Neural-network predictions for possibly hypothetical materials

Within ML-DFT (r2SCAN), Sr2RhZn6 in P-3m1 is found to have a reflectance at a wavelength of 650 nm of 66.9 %.
Sr3Pd4Sn2As2 in P-3m1 was studied in ML-DFT (r2SCAN), where its reflectance at a wavelength of 650 nm equals 49.7 %.
Within ML-DFT (r2SCAN), Fe9Sb4Te2Ir9 in Pmmm is found to have a reflectance at a wavelength of 650 nm of 54.3 %.
RuGe in Pnma was studied in ML-DFT (r2SCAN), where its reflectance at a wavelength of 650 nm equals 48.7 %.
Within ML-DFT (r2SCAN), Sm5Ir2 in C2/c is found to have a reflectance at a wavelength of 650 nm of 51.9 %.
Al2Sn3 in I4/mmm was studied in ML-DFT (r2SCAN), where its reflectance at a wavelength of 650 nm equals 87.3 %.
Within ML-DFT (r2SCAN), RhSn2Si2 in P-3m1 is found to have a reflectance at a wavelength of 650 nm of 59.4 %.
Mg5PtCr2 in Pbam was studied in ML-DFT (r2SCAN), where its reflectance at a wavelength of 650 nm equals 64.1 %.
Within ML-DFT (r2SCAN), TaCo4Zn in F-43m is found to have a reflectance at a wavelength of 650 nm of 59.8 %.
Ca2CuRh4B4 in P6/mmm was studied in ML-DFT (r2SCAN), where its reflectance at a wavelength of 650 nm equals 50.6 %.
Ca2CoRu3B4 in P-4m2 was studied in ML-DFT (r2SCAN), where its reflectance at a wavelength of 650 nm equals 37.9 %.
Ti7Zn9Pd6Ru2 in Pm was studied in ML-DFT (r2SCAN), where its reflectance at a wavelength of 650 nm equals 57.1 %.